Values estimated by a neural network for real and hypothetical materials (not first-principles results)

ML-r²SCAN+rVV10 with HSE06 band edges predicts that Si on P's site in PMoTe2Se2 (space group P-6m2) (remark: further charges may be stable) has a transition level above valence band (0/-1) of 0.21 eV. ML-DD-RSH-CAM predicts that P vacancy in SrSn2P2 (space group P42mc) (remark: further charges may be stable) has a transition level above valence band (0/-1) of 0.65 eV.